Machine-learning estimates, not calculations

R32 Ni3S2(10-11) on P4/nmm PaAs2(001) by ML-r2SCAN+rVV10 -> work of separation 1.94 J/m²
Cmcm Nb2B3(010) on I4/mmm SrO2(001) by ML-r2SCAN+rVV10 (remark: this method failed a lab check: work of separation) -> work of separation 5.14 J/m²
P21/m MoTe2(001) on Fm-3m NaCl(110) by ML-r2SCAN+rVV10 (remark: this method failed a lab check: work of separation) -> work of separation 0.22 J/m²
P-62m Pt2Ge(10-11) covered by Pm-3m FeNi3(110) by ML-r2SCAN+rVV10 -> work of separation 3.57 J/m²
Pmn21 Cu2CdSiS4(010) on P-3m1 HfSe2(0001) by ML-r2SCAN+rVV10 -> work of separation 0.31 J/m²
C2/m AlNbO4(20-1) covered by C2/m Hf2Te(001) by ML-r2SCAN+rVV10 (remark: this method failed a lab check: work of separation) -> work of separation 1.14 J/m²
P63/mcm Zr5Si3(10-10) on F-43m GaN(110) by ML-r2SCAN+rVV10 (remark: this method failed a lab check: work of separation) -> work of separation 3.47 J/m²
P-3m1 NiTe2(0001) covered by I41/amd Sn(100) by ML-r2SCAN+rVV10 -> work of separation 0.66 J/m²
Pnma PdGe(101) on Fd-3m Ti2C(100) by ML-r2SCAN+rVV10 -> work of separation 2.7 J/m²
Pmmn Ag3Sn(001) covered by Pm-3m RuAl(111) by ML-r2SCAN+rVV10 -> work of separation 3.25 J/m²
P63/mmc Ho(10-11) covered by Pm-3n W(110) by ML-r2SCAN+rVV10 -> work of separation 3.9 J/m²
Pm-3m TmIn3(110) covered by Fm-3m Ir(111) by ML-r2SCAN+rVV10 -> work of separation 3.43 J/m²
R-3m KNdS2(0001) covered by Pnma Sr3SiO(010) by ML-r2SCAN+rVV10 -> work of separation 0.76 J/m²
Fm-3m SrF2(110) covered by R-3m RbYS2(10-14) by ML-r2SCAN+rVV10 -> work of separation 0.8 J/m²
P-62m SrP(10-10) covered by I4/mcm Ta2Ni(101) by ML-r2SCAN+rVV10 (remark: this method failed a lab check: work of separation) -> work of separation 2.92 J/m²
I4/mmm WSi2(110) on P63/mmc Ti2AlN(0001) by ML-r2SCAN+rVV10 -> work of separation 5.17 J/m²
Fd-3m LiZn(111) covered by Fm-3m NiSi2(111) by ML-r2SCAN+rVV10 -> work of separation 1.7 J/m²
I41/amd YSi2(001) covered by I4/mcm Mo2B(211) by ML-r2SCAN+rVV10 -> work of separation 3.57 J/m²
Im-3m Fe(110) on R-3m KPrTe2(10-14) by ML-r2SCAN+rVV10 (remark: this method failed a lab check: work of separation) -> work of separation 1.48 J/m²
Cmce CoGe2(110) covered by Cmcm LaRh(001) by ML-r2SCAN+rVV10 -> work of separation 2.82 J/m²
P6222 NbGe2(10-10) on Fm-3m ZrC(100) by ML-r2SCAN+rVV10 -> work of separation 2.36 J/m²
Os(0001) bonded to NbN(001) (rock salt structure) by ML-r2SCAN+rVV10 (remark: this method has passed no lab check, and failed one on pairs that react) -> work of separation 3.81 J/m²
Fm-3m Ir(111) on P6/mmm ScB2(0001) by ML-r2SCAN+rVV10 -> work of separation 5.41 J/m²
I4/mmm Ba4As2O(001) covered by Pm-3m LaPd3(111) by ML-r2SCAN+rVV10 (remark: this method failed a lab check: work of separation) -> work of separation 1.31 J/m²
I4/mmm Ba2PbO4(110) covered by R-3m PdCoO2(0001) by ML-r2SCAN+rVV10 (remark: this method failed a lab check: work of separation) -> work of separation 2.43 J/m²
Fm-3m Al(110) covered by P63/mmc Ti2InN(0001) by ML-r2SCAN+rVV10 -> work of separation 3.66 J/m²
P6/mmm YCu5(0001) covered by P4/mmm FeNi(001) by ML-r2SCAN+rVV10 -> work of separation 3.28 J/m²
P63/mmc Mg(10-10) on Pm-3m ScPt(110) by ML-r2SCAN+rVV10 -> work of separation 1.85 J/m²
Pm-3m RuAl(100) on Pm-3n V3Ge(100) by ML-r2SCAN+rVV10 -> work of separation 6.03 J/m²
P42/nmc ZrO2(001) covered by Fm-3m Pd(110) by ML-r2SCAN+rVV10 (remark: this method failed a lab check: work of separation) -> work of separation 1.31 J/m²
P-4m2 Ga2AsP(001) [zincblende (100)] covered by Fm-3m Li2Te(111) by ML-r2SCAN+rVV10 -> work of separation 0.71 J/m²
I4/mcm Ni2B(110) on I4/mcm Hf2Si(211) by ML-r2SCAN+rVV10 -> work of separation 4.58 J/m²